Estimates for ideal, clean interfaces

ML-r2SCAN+rVV10 predicts that a film of Cs2SnCl6(111) on Cs2PtCl6(111) has a work of separation per unit area of 0.34 J m-2.
ML-r2SCAN+rVV10 predicts that a film of MgB2(0001) on SrSn2As2(0001) has a work of separation per unit area of 1.59 J m-2.
ML-r2SCAN+rVV10 gives Pm-3m TbMg(100) on P4/nmm WO3(001) (remark: this method failed a lab check: work of separation) a work of separation per unit area of 4.43 J m-2.
ML-r2SCAN+rVV10 gives a film of LaMg3(100) on Sr4As2O(001) (remark: this method failed a lab check: work of separation) a work of separation per unit area of 0.87 J m-2.